Machine-learning estimates, not calculations

germanium, nearest-neighbor pair of a Ni atom at an interstitial site and Zn in place of one Ge atom by estimated HSE06 -> binding energy of the complex formed via Zn_Ge(-2) + Ni_i(0) → Zn_Ge–Ni_i(-2) 0.18 eV
wurtzite GaN (P63mc), Cd on the Ga sublattice adjacent to O at an interstitial site by surrogate HSE06 -> binding energy associated with Cd_Ga(-1) + O_i(-2) → Cd_Ga–O_i(-3) -0.78 eV
litharge-type SnO, interstitial Fe atom paired with a single P atom replacing O at nearest-neighbour distance by estimated HSE06 -> pair binding energy at total charge +1 0.94 eV
monoclinic HfO2 (P21/c), P_Hf substitutional defect adjacent to Ta substituting for Hf by estimated HSE06 (remark: shallow levels aren't counted) -> E(-3/-4) − E_VBM 5.6 eV
β-Ga2O3 (C2/m), extra Ga atom between lattice sites in the first coordination shell of one Na atom in place of a host Ga atom by ML-HSE06 -> binding energy (positive if they attract) (Fermi level at the host's own trapped hole's level) 1.41 eV
α-quartz SiO2 (P3221), extra F atom between lattice sites as a nearest neighbour of Cu at an interstitial site by estimated HSE06 (remark: shallow levels aren't counted) -> energy of the 0/-2 transition below the conduction band bottom 1.04 eV
monoclinic ZrO2, S on O's site next to a vacancy of Zr by surrogate HSE06 (remark: shallow levels aren't counted) -> ε(-2/-4) above the valence band maximum 3.21 eV
α-Al2O3, complex of Fe substituting for Al and Ge at an Al site by estimated HSE06 (remark: shallow levels aren't counted) -> +2/+1 transition level relative to the CBM (downward) 7.46 eV